Properties predicted by machine learning

[ML-r²SCAN] Hf3Co4Mg in P4/mmm: dip position in the reflection spectrum = 605 nm
[ML-r²SCAN] Co4VRu3 in I4/mmm: dip position in the reflection spectrum = 479 nm
[ML-r²SCAN] LaMg2AuGe in I4mm: dip position in the reflection spectrum = 485 nm
[ML-r²SCAN+rVV10] GaBiSe in P4/nmm: dip position in the reflection spectrum = 510 nm
[ML-r²SCAN] Sc2GaAl3 in Pmm2: dip position in the reflection spectrum = 481 nm
[ML-r²SCAN] SrYGa2Te2 in P63/mmc: dip position in the reflection spectrum = 488 nm
[ML-r²SCAN] Ta8Nb5 in P-1: dip position in the reflection spectrum = 555 nm
[ML-r²SCAN] NiPdGaAl in P4mm: dip position in the reflection spectrum = 566 nm